Estimates, from a fitted model

For each compound: ML-estimated Debye characteristic temperature [kelvin]; ML-estimated thermal conductivity κ [W/(m K)]; ML-estimated enthalpy of formation from the elements [eV per atom]; ML-estimated volume modulus [gigapascals]
Fe$_{2.92}$Sn$_{0.612}$Ge$_{0.408}$Te$_2$ (P6$_3$/mmc): 203 4.26 -0.15 45.4
Cr$_5$GeB$_2$: 613 14.5 -0.32 203
ZnSb$_3$ (Im$\bar{3}$): 215 2.66 -0.07 45.0
Pr$_2$Te$_{0.1}$Br$_{4.9}$: 167 0.55 -2.18 26.5
KPt$_2$F$_2$: 222 30.4 -1.37 77
CsFe0.08V1.92Se3: 186 1.18 -1.09 30.4
Fe0.83Ru1.17: 488 40.0 0.05 251
Na$_3$WO$_3$F$_3$: 335 1.95 -2.63 44.3
Ce$_3$ZrRh$_7$: 230 5.1 -0.80 148
NaBr$_{0.08}$I$_{0.92}$: 167 1.17 -1.51 16.7
Cs5Mg3Cd2Sb5: 161 1.02 -0.60 20.4
La4Pt2O: 166 0.96 -1.63 79
Li$_{20}$YAsPd$_4$ (P2$_1$/c): 281 26.7 -0.30 28.5
TiSiPd: 477 7.3 -0.86 175
Zr$_2$Pt: 204 9.3 -0.83 144
SrMg2As2: 346 5.8 -1.08 48.6
Rb$_2$Cr$_3$As$_3$: 196 3.26 -0.38 33.5
Cs2Hg7: 85.7 7.8 -0.25 17.9
Mn$_{2.1}$Al$_{0.05}$Ir$_5$B$_2$: 297 10.7 -0.36 268
ScTe$_{12}$In$_7$: 164 0.74 -0.53 26.3
NbAlTm$_2$: 244 13.3 -0.28 77
Fe1.89Pb0.75GeTe2: 189 1.76 -0.16 42.6
EuHo$_{0.1}$Si$_{1.9}$ (P6/mmm): 319 6.3 -0.62 65
Nb2.1Mn0.9: 363 22.5 -0.05 201